# Estimates from a network trained on simulations for known or invented materials (not calculations)

At the ML-r²SCAN+rVV10 with HSE06 band edges level, Rh(111)/Sr$_2$TiO$_4$(001) shows a barrier height Φ$_{Bn}$ of 1.08 eV.
According to ML-r²SCAN+rVV10 with HSE06 band edges, TiN(001)/Ca-terminated CaSnO$_3$(010) has a barrier height Φ$_{Bn}$ of -0.17 eV.
According to ML-r²SCAN+rVV10 with HSE06 band edges, Sr(111)/LiTaO$_3$(11−20) has a barrier height Φ$_{Bn}$ of 0.53 eV.
At the ML-r²SCAN+rVV10 with HSE06 band edges level, Zn(0001)/LaScO$_3$(010) shows a barrier height Φ$_{Bn}$ of 2.55 eV.
According to ML-r²SCAN+rVV10 with HSE06 band edges, Sn(100) on LaPO4(001) (monazite structure) has a barrier height Φ$_{Bn}$ of 3.18 eV.
At the ML-r²SCAN+rVV10 with HSE06 band edges level, Pb(001)/YTaO$_4$(−111) shows a barrier height Φ$_{Bn}$ of 1.49 eV.
According to ML-r²SCAN+rVV10 with HSE06 band edges, Cr(110)/LaScO$_3$(100) has a barrier height Φ$_{Bn}$ of 1.45 eV.
According to ML-r²SCAN+rVV10 with HSE06 band edges, Cr(110) on NaTaO3(120) (orthorhombic perovskite structure) has a barrier height Φ$_{Bn}$ of 0.00 eV.
According to ML-r²SCAN+rVV10 with HSE06 band edges, Sn(100)/Sn-terminated SrSnO$_3$(010) has a barrier height Φ$_{Bn}$ of 0.67 eV.
At the ML-r²SCAN+rVV10 with HSE06 band edges level, Sn(100)/YAlO$_3$(001) shows a barrier height Φ$_{Bn}$ of 3.44 eV.
At the ML-r²SCAN+rVV10 with HSE06 band edges level, Sb(0001)/KTaO$_3$(110) shows a barrier height Φ$_{Bn}$ of -0.11 eV.
According to ML-r²SCAN+rVV10 with HSE06 band edges, W(110) on ZnF2(110) (rutile structure) has a barrier height Φ$_{Bn}$ of 1.65 eV.
According to ML-r²SCAN+rVV10 with HSE06 band edges, Sb(0001)/La$_2$O$_3$(0001) has a barrier height Φ$_{Bn}$ of 3.14 eV.
At the ML-r²SCAN+rVV10 with HSE06 band edges level, CuPd(110) on Al-ended LiAlO2(101) (γ-LiAlO2 structure) shows a barrier height Φ$_{Bn}$ of 3.56 eV.
According to ML-r²SCAN+rVV10 with HSE06 band edges, Ir(001)/LaInO$_3$(100) has a barrier height Φ$_{Bn}$ of 1.76 eV.
At the ML-r²SCAN+rVV10 with HSE06 band edges level, RuAl(110) on Ta2O5(110) (B-type pentoxide structure) shows a barrier height Φ$_{Bn}$ of 1.63 eV.
According to ML-r²SCAN+rVV10 with HSE06 band edges, Ag(111)/YTaO$_4$(010) has a barrier height Φ$_{Bn}$ of 1.19 eV.
At the ML-r²SCAN+rVV10 with HSE06 band edges level, CuAu(101) on HfO2(210) (polar orthorhombic hafnia structure) shows a barrier height Φ$_{Bn}$ of 2.97 eV.
According to ML-r²SCAN+rVV10 with HSE06 band edges, Pb(111)/LiF(001) has a barrier height Φ$_{Bn}$ of 6.00 eV.
According to ML-r²SCAN+rVV10 with HSE06 band edges, Tl(0001)/NaTaO$_3$(001) has a barrier height Φ$_{Bn}$ of 0.10 eV.
According to ML-r²SCAN+rVV10 with HSE06 band edges, CuAu(101)/AlN(11−20) has a barrier height Φ$_{Bn}$ of 3.21 eV.
According to ML-r²SCAN+rVV10 with HSE06 band edges, Bi(0001)/Sr-terminated SrZrO$_3$(010) has a barrier height Φ$_{Bn}$ of 3.04 eV.
According to ML-r²SCAN+rVV10 with HSE06 band edges, Mo(110)/CaSnO$_3$(001) has a barrier height Φ$_{Bn}$ of 0.17 eV.
At the ML-r²SCAN+rVV10 with HSE06 band edges level, Ta(110)/KCl(001) shows a barrier height Φ$_{Bn}$ of 1.86 eV.
At the ML-r²SCAN+rVV10 with HSE06 band edges level, V(110)/corundum-structured In$_2$O$_3$(0001) shows a barrier height Φ$_{Bn}$ of -0.74 eV.
According to ML-r²SCAN+rVV10 with HSE06 band edges, Re(0001)/LaPO$_4$(010) has a barrier height Φ$_{Bn}$ of 3.40 eV.
According to ML-r²SCAN+rVV10 with HSE06 band edges, Fe(110)/ZnF$_2$(100) has a barrier height Φ$_{Bn}$ of 1.75 eV.
At the ML-r²SCAN+rVV10 with HSE06 band edges level, Sb(0001) on Zr-ended SrZrO3(101) (orthorhombic perovskite structure) shows a barrier height Φ$_{Bn}$ of 2.84 eV.
According to ML-r²SCAN+rVV10 with HSE06 band edges, Ta(110) on ZrO2-ended BaZrO3(001) (cubic perovskite structure) has a barrier height Φ$_{Bn}$ of 0.88 eV.
According to ML-r²SCAN+rVV10 with HSE06 band edges, CuPd(110)/LaOCl(001) has a barrier height Φ$_{Bn}$ of 1.97 eV.
According to ML-r²SCAN+rVV10 with HSE06 band edges, Pt3Sn(111) on TiO2(101) (anatase structure) has a barrier height Φ$_{Bn}$ of 0.37 eV.
According to ML-r²SCAN+rVV10 with HSE06 band edges, CoAl(110) on Sn-ended CaSnO3(010) (orthorhombic perovskite structure) has a barrier height Φ$_{Bn}$ of 1.04 eV.